Q: What does ML-r2SCAN+rVV10 and r2SCAN give for trigonal AgBaCl14Cs8La [P3m1]?
A: The hole Frohlich coupling is 18.3.